Within ML-r2SCAN+U, ordered In₀.₅Al₁.₅O₃(134̄1) (R3) (from the bulk band edges) is found to have a VBM depth below vacuum of 7.44 eV.
crystalline Ta₃Lu deposited on a-Al₂O₃ was studied in ML-r2SCAN (remark: a learned potential made the glass), where its unrelaxed Wad equals 3.83 J/m^2.
The (110) surface of Gd4As3PO16 (P4/mmm) was studied in ML-r2SCAN, where its VBM depth below vacuum equals 6.86 eV.
Within ML-r2SCAN, SrGa₁₂H₉Br₃ (P31c) (calculated at 300 K) is found to have a phonon thermal conductivity of the isotopically pure crystal of 1.19 W/(m K).
Within an ML model of the study of adsorption in HSE06 (starting from r2SCAN's structures), Sc₂Fe(100) (C2/m) is found to have a CO adsorption energy (HSE06) of -2.85 eV.
Sc₂Co(110) (Pbcn) was studied in ML-BEEF-vdW, on RPBE's structures, where its E_ads(S) from BEEF-vdW equals -3.37 eV.
Within ML-HSE06, ZrFe₃Rh₂F₁₈ (C2/m) is found to have a predicted Eg of 1.82 eV.
the TaSn₂–InP(001) interface was studied in ML-r2SCAN with HSE06 band edges (remark: this method failed a lab check), where its Schottky barrier height for electrons equals 0.45 eV.
the Al₀.₅₆₂₅In₀.₄₃₇₅As/Al₀.₅In₀.₅P interface grown on InP(001) was studied in ML-HSE06 + SOC (remark: this method failed a lab check), where its band offset CBM(second layer) − CBM(first layer) equals 0.00 eV.
Within ML-r2SCAN, ZnLa₅Al₃ (Pnma) is found to have a predicted Eg of 0.00 eV.
Within ML-r2SCAN, amorphous Ge₀.₉₁Ba₀.₀₉O₁.₉₁ (remark: a learned potential made the glass) is found to have a zero-frequency dielectric constant of 7.31.
Within ML-r2SCAN, the YRh₂–AlN(0001) interface is found to have an interface energy per unit area of 1.64 J/m^2.
MgTiCd₇Hg₇Cl₃₄ (P3̄1m) was studied in ML-r2SCAN+rVV10, where its average electron effective mass equals 4.9 m_0.
Within ML-r2SCAN+rVV10 with HSE06 band edges, Fd-3m LaRh2(111) on P42/mnm SnO2(100) (remark: this method failed a lab check) is found to have a Schottky barrier height for electrons of -0.48 eV.
amorphous SnO₂-WO₃-TeO₂-ZnO (21 mol% WO₃, 14 mol% TeO₂ and 14 mol% ZnO, balance SnO₂) was studied in ML-r2SCAN+rVV10 (remark: a learned potential made the glass), where its mass density (ρ) equals 6.31 g/cm^3.
amorphous Ge₀.₈₅Zr₀.₁₅O₂ was studied in ML-r2SCAN (remark: a learned potential made the glass), where its energy of formation (E_form) equals -2.27 eV atom⁻¹.